* Te₇S₆F₃₀ in P1̄, (0 1 0)-oriented surface: ML-r2SCAN+rVV10 γ_surf 0.17 J/m²
* Fe₅Ti₃P₄ in Pm, (1 0 1̄)-oriented surface: ML-r2SCAN+rVV10 γ_surf 2.29 J/m²
* a-SiO₂–Y₂O₃–La₂O₃ (86.4 mol% SiO₂, 8.5 mol% Y₂O₃, 5.1 mol% La₂O₃): ML-r²SCAN (remark: a learned potential made the glass) formation energy -3.11 eV/atom
* single-layer BiOBr supported on Td-WTe₂: ML-r2SCAN+rVV10 work of adhesion W_adh for rigid separation 0.21 J/m²